None of the values below was calculated or measured; each is a machine-learned estimate of what the named method would yield. Some random noise has been added.

The estimated HSE06 pairwise binding energy for the nearest-neighbour configuration of As at a site normally held by O and Nb occupying one Cu site in cuprite Cu2O (remark: all defects neutral) is 1.8 eV.
For the relaxed work of separation (cost per unit area of detaching the film, with the impurity on the more favourable face) of a film of Zn(0001) on β-YF3-type YF3(010) with 3.6 atoms of S per square nanometre at the interface (remark: not checked against measurements), estimated r2SCAN yields 0.05 J/m².
Our estimated HSE06 estimate of the binding energy (neutral pair relative to its separate neutral parts, positive if bound) for the first-neighbour pair formed by an interstitial S atom and Si occupying one Sn site in rutile SnO2 is 1.5 eV.
Based on estimated r2SCAN, the best-site segregation energy for substitutional Mg on the Si site at an interface site in the amorphous B0.9Hf0.1O1.55/Si(001) stack (remark: an idealized interface; a learned potential made the glass) is estimated at -1.15 eV.
Q: What is the estimated r2SCAN+rVV10 relaxed film-substrate work of separation for the Al3Sc(111)/Zr-ended aluminium diboride-type ZrB2(0001) interface after the addition of 2.7e14 C atoms per square centimetre (remark: this method has passed no lab check, and failed one on pairs that react)? A: 3.8 J/m2.
Based on estimated r2SCAN+rVV10, the interfacial work of separation (both surfaces relaxed, impurity retained by the one that binds it more strongly) for Ru(0001) on BaO-ended BaZrO3(001) (cubic perovskite structure) with 13.3 H atoms per square nanometre trapped beneath the film (remark: this method failed a lab check: a work of adhesion's change between two substrates) is estimated at 1.0 J/m2.
The work of separation (relaxed, with the impurity staying on whichever surface gives the lower energy) that estimated r2SCAN+rVV10 assigns to Mo(110) on bixbyite-type Sc2O3(110) with 8.8e14 H atoms per square centimetre trapped beneath the film (remark: this method failed a lab check: a work of adhesion's change between two substrates) is 1.2 J/m2.
The entry for the Zn interstitial adjacent to one Zr atom in an interstitial position in 3C-SiC records the estimated HSE06 defect-pair binding energy (all species neutral, positive for attraction) as about 1.6 eV.
Estimated relaxed separation work (lower of the values for leaving the impurity on the film or on the substrate) for orthorhombic perovskite-type LaScO3(010) covered first with an amount of F equivalent to 1/3 ML and then with Nb(110) (remark: this method failed a lab check: a work of adhesion's change between two substrates) (estimated r2SCAN+rVV10): 2.2 J/m2.
With the estimated r2SCAN functional, the dopant segregation energy (positive if the dopant prefers the semiconductor interior to every interface site) for Be on a host lattice site at the Si(110) face beneath a layer of SrSi (remark: an idealized interface) works out to -1.93 eV.
With the estimated HSE06 functional, the defect-defect binding energy for the nearest-neighbour pair of interstitial Ag and Na substituting for Si in Si (remark: all defects neutral) works out to 2.8 eV.
Note on an interstitial S atom at the Si(001) face beneath a layer of BaGe (relaxed from COD 2311050) (remark: an idealized interface): minimum segregation energy (interface minus semiconductor interior, at the most favourable site) with estimated r2SCAN is -4.6 eV.
As for a film of Pb(111) on ruthenium diboride-type RuB2(110) with 3.6e14 atoms/cm² of C at the interface (remark: this method has passed no lab check, and failed one on pairs that react), the work of separation (relaxed separated slabs minus the joined interface, per unit area, with the impurity on its preferred side) with estimated r2SCAN+rVV10 comes out at 1.5 J/m2.
The estimated r2SCAN functional places the bulk-to-interface segregation energy for a substitutional Sb atom at the Ru (hcp)/SiGe(110) interface (remark: an idealized interface) at -0.74 eV.
